Estimated by a model fitted to DFT

surrogate r2SCAN+rVV10 predicts that a film of Pd3Te2 (110) on KDyS2 (0001) (remark: this method failed a lab check: work of separation) has a W_sep of 0.51 J/m^2. surrogate r2SCAN+rVV10 gives Im-3m Mo(110) on Fd-3m YNi2(100) a W_sep of 3.85 J/m^2. surrogate r2SCAN+rVV10 predicts that a film of W2C (101) on PdTe2 (0001) has a W_sep of 2.62 J/m^2. surrogate r2SCAN+rVV10 predicts that a film of TiB2 (10-12) on K3Bi (10-11) (remark: this method failed a lab check: work of separation) has a W_sep of 1.41 J/m^2. surrogate r2SCAN+rVV10 gives a film of PdGa (110) on CuBS2 (101) (remark: this method failed a lab check: work of separation) a W_sep of 1.51 J/m^2. surrogate r2SCAN+rVV10 predicts that a film of TiS2 (0001) on K2SO4 (100) has a W_sep of 0.18 J/m^2. surrogate r2SCAN+rVV10 gives the interface between Ni (111) and rock salt-type VN (001) (remark: this method has passed no lab check, and failed one on pairs that react) a W_sep of 2.84 J/m^2. surrogate r2SCAN+rVV10 predicts that the interface between Pb (001) and orthorhombic perovskite-type LaInO3 (001) (remark: this method failed a lab check: a work of adhesion's change between two substrates) has a W_sep of 0.6 J/m^2. surrogate r2SCAN+rVV10 gives a film of Zr2Ni (110) on RuAl2 (001) (remark: this method failed a lab check: work of separation) a W_sep of 3.45 J/m^2. surrogate r2SCAN+rVV10 predicts that a film of Pt3Ge2 (100) on RbSmO2 (10-14) (remark: this method failed a lab check: work of separation) has a W_sep of 1.37 J/m^2. surrogate r2SCAN+rVV10 predicts that the interface between Pt (001) and wurtzite-type BeO (10−10) (remark: this method failed a lab check: a work of adhesion's change between two substrates) has a W_sep of 0.86 J/m^2. surrogate r2SCAN+rVV10 gives Cmcm CaTi2O4(001) on R-3m CuRhO2(11-20) (remark: this method failed a lab check: work of separation) a W_sep of 2.74 J/m^2. surrogate r2SCAN+rVV10 predicts that Pnma ZrPtGe(001) on Pbam Ca2SnO4(010) (remark: this method failed a lab check: work of separation) has a W_sep of 1.87 J/m^2. surrogate r2SCAN+rVV10 predicts that Cmc21 K2Se3(010) on Fm-3m Ar(100) has a W_sep of 0.1 J/m^2. surrogate r2SCAN+rVV10 gives a film of NbIr (101) on Ta5Si3 (110) a W_sep of 4.85 J/m^2. surrogate r2SCAN+rVV10 gives a film of SrPd2 (111) on YCu5 (10-10) a W_sep of 2.19 J/m^2. surrogate r2SCAN+rVV10 gives Pnma Ir3Si4(100) on Fm-3m ScAs(100) a W_sep of 1.89 J/m^2. surrogate r2SCAN+rVV10 predicts that a film of AgYTe2 (101) on Ag5SbS4 (110) has a W_sep of 1 J/m^2. surrogate r2SCAN+rVV10 predicts that a film of LaRu2 (110) on MgBe2N2 (10-11) (remark: this method failed a lab check: work of separation) has a W_sep of 1.66 J/m^2. surrogate r2SCAN+rVV10 predicts that a film of HfSi (001) on Mn2Au (001) has a W_sep of 3.1 J/m^2. surrogate r2SCAN+rVV10 predicts that a film of FeAl6 (111) on Ti4O5 (101) has a W_sep of 2.9 J/m^2. surrogate r2SCAN+rVV10 gives a film of PdTe2 (0001) on Pt (111) a W_sep of 2.28 J/m^2. surrogate r2SCAN+rVV10 predicts that a film of InGaO3 (0001) on HgF2 (111) has a W_sep of 1.38 J/m^2. surrogate r2SCAN+rVV10 predicts that a film of Ti3InN (100) on YPo (100) has a W_sep of 1.24 J/m^2.